Estimated by a model fitted to DFT

hexagonal lanthanum oxide (P-3m1, no. 164), strontium–chromium defect pair (Sr_La–Cr_i); estimated HSE06 hybrid DFT; binding energy (positive = bound) for Sr_La⁻¹ + Cr_i⁰ -> (Sr_La–Cr_i)⁻¹ 0.23 eV
diamond cubic Si (Fd-3m), Ge on Si's site next to Zr on Si's site; ML-estimated HSE06 hybrid DFT; binding energy (positive = bound) for neutral defects 0.08 eV
4H-silicon carbide, vacancy-assisted diffusion of substitutional oxygen on carbon sites, -1 charge state; ML-estimated HSE06 hybrid DFT; migration barrier 3.45 eV
β-gallium oxide, lanthanum–nitrogen defect pair (La_Ga–N_O); estimated HSE06 hybrid DFT; binding energy (positive = bound) for neutral defects -0.35 eV
zinc telluride, C_i migration, +2 charge state; ML-predicted HSE06 hybrid DFT; migration barrier 0.85 eV
CuAu-I ordered In0.5Ga0.5As (P-4m2, no. 115), tantalum–tungsten defect pair (Ta_Ga–W_Ga), ordered alloy phase; surrogate HSE06 hybrid DFT (remark: shallow levels aren't counted); (+2/+1) level relative to the valence band maximum 0.38 eV
cubic boron arsenide (F-43m, no. 216), titanium–manganese defect pair (Ti_B–Mn_i); ML-estimated HSE06 hybrid DFT; binding energy (positive = bound) for Ti_B⁺¹ + Mn_i⁺¹ -> (Ti_B–Mn_i)⁺² -0.1 eV
gallium nitride, silver–arsenic defect pair (Ag_Ga–As_Ga); ML-predicted HSE06 hybrid DFT (remark: shallow levels aren't counted); (+1/0) level relative to the valence band maximum 0.87 eV
monoclinic hafnium oxide (P21/c, no. 14), scandium–silicon defect pair (Sc_Hf–Si_Hf); ML-estimated HSE06 hybrid DFT; binding energy (positive = bound) for Sc_Hf⁻¹ + Si_Hf⁰ -> (Sc_Hf–Si_Hf)⁻¹ 0.25 eV
monoclinic zirconia (P21/c, no. 14), fluorine–beryllium defect pair (F_O–Be_i); ML-estimated HSE06 hybrid DFT; binding energy (positive = bound) for Fermi level at the host's own trapped hole's level -0.36 eV
wurtzite AlN (P63mc), Fe on Al's site next to Fe on Al's site; surrogate HSE06 hybrid DFT (remark: shallow levels aren't counted); (0/−1) level relative to the valence band maximum 3.33 eV
zinc-blende ZnS, Hf_i migration, +2 charge state; ML-estimated r2SCAN meta-GGA; migration barrier 1.25 eV
ordered Hf0.5Zr0.5O2 (Pc, no. 7), strontium–tungsten defect pair (Sr_Hf–W_Zr), ordered alloy phase; ML-predicted HSE06 hybrid DFT (remark: shallow levels aren't counted); (−4/−5) level's depth below the conduction band minimum 0.26 eV
bromellite (beryllium oxide), magnesium–sulfur defect pair (Mg_Be–S_O); estimated HSE06 hybrid DFT; binding energy (positive = bound) for Mg_Be⁰ + S_O⁰ -> (Mg_Be–S_O)⁰ 0.09 eV
low quartz (silica), lithium–niobium defect pair (Li_Si–Nb_Si); ML-predicted HSE06 hybrid DFT (remark: shallow levels aren't counted); (+2/+1) level relative to the valence band maximum 0.41 eV
gallium phosphide, carbon–rhenium defect pair (C_Ga–Re_Ga); estimated HSE06 hybrid DFT; binding energy (positive = bound) for C_Ga⁻¹ + Re_Ga⁰ -> (C_Ga–Re_Ga)⁻¹ 0.56 eV